ML estimates for materials that may not exist (not calculations)

When barium calcium indium arsenide (Ba₂CaIn₂As₄) (C2/m) is calculated with ML-r²SCAN+rVV10 shifted to the HSE06 gap, the Δn(λ → ∞) is 0.20.
We ran ML-r²SCAN+rVV10 shifted to the HSE06 gap on AgPS₃F₆ (C2/m) and found that its Δn(λ → ∞) is 0.19.
When NiCa₃Si₂O₈ (P3̄m1) is calculated with ML-r²SCAN+U shifted to the HSE06 gap, the Δn(λ → ∞) is 0.03.
When Cu₈Al₂Mg₃GeO₁₆ (P6₃mc) is calculated with ML-r²SCAN shifted to the HSE06 gap, the Δn(λ → ∞) is 0.13.
We ran ML-r²SCAN shifted to the HSE06 gap on Cr₃Zn₂Ta₃Mg₄N₁₂ (P1̄) and found that its Δn(λ → ∞) is 0.3.
We ran ML-r²SCAN shifted to the HSE06 gap + spin-orbit coupling on SrLuF5 (Pbcm) and found that its Δn(λ → ∞) is 0.013.
When francium manganese arsenide (FrMnAs) (P4/nmm) is calculated with ML-r²SCAN+rVV10 shifted to the HSE06 gap, the Δn(λ → ∞) is 0.17.
We ran ML-r²SCAN+rVV10 shifted to the HSE06 gap on B₂₆H₂₆S₂ (P1̄) and found that its Δn(λ → ∞) is 0.14.
We ran ML-r²SCAN shifted to the HSE06 gap on francium gadolinium oxide (FrGdO₂) (P6₃/mmc) and found that its Δn(λ → ∞) is 0.05.
When lutetium scandium indium oxide (Lu₆ScIn₅O₁₈) (Cm) is calculated with ML-r²SCAN shifted to the HSE06 gap, the Δn(λ → ∞) is 0.016.
When Rb₃YAs₂O₈ (P3̄m1) is calculated with ML-r²SCAN shifted to the HSE06 gap, the Δn(λ → ∞) is 0.024.
When Cu₃GaCa₂Ge₂S₈ (P2₁) is calculated with ML-r²SCAN shifted to the HSE06 gap, the Δn(λ → ∞) is 0.08.
We ran ML-r²SCAN shifted to the HSE06 gap on osmium lutetium oxide (OsLu₃O₆) (R3̄) and found that its Δn(λ → ∞) is 0.08.
We ran ML-r²SCAN shifted to the HSE06 gap on Ti₄SiC₃O₁₆ (P1̄) and found that its Δn(λ → ∞) is 0.15.
We ran ML-r²SCAN+rVV10 shifted to the HSE06 gap on C₇H₁₀AgN₃O₃ (P1̄) and found that its Δn(λ → ∞) is 0.26.
When calcium chromium fluoride (CaCr₂F₆) (P2/c) is calculated with ML-r²SCAN+U shifted to the HSE06 gap, the Δn(λ → ∞) is 0.024.
We ran ML-r²SCAN shifted to the HSE06 gap + spin-orbit coupling on barium lanthanum fluoride (BaLaF₅) (Pbcm) and found that its Δn(λ → ∞) is 0.015.
We ran ML-r²SCAN shifted to the HSE06 gap on Ba2Pr3Ge3O12F (P63/m) and found that its Δn(λ → ∞) is 0.013.
When MoCsHAs₂O₉ (P2₁/c) is calculated with ML-r²SCAN shifted to the HSE06 gap, the Δn(λ → ∞) is 0.05.
We ran ML-r²SCAN+rVV10 shifted to the HSE06 gap on C4H12N2O10Se2V2 (P21/c) and found that its Δn(λ → ∞) is 0.12.
When copper manganese gallium selenide (CuMnGaSe₃) (Cm) is calculated with ML-r²SCAN shifted to the HSE06 gap, the Δn(λ → ∞) is 0.06.
We ran ML-r²SCAN shifted to the HSE06 gap on CoPSe (Pca2₁) and found that its Δn(λ → ∞) is 0.03.
When N₂H₈AsF₅ (Pnma) is calculated with ML-r²SCAN+U+rVV10 shifted to the HSE06 gap, the Δn(λ → ∞) is 0.014.
When H₃OCdBr₃ (Pnma) is calculated with ML-r²SCAN+rVV10 shifted to the HSE06 gap, the Δn(λ → ∞) is 0.06.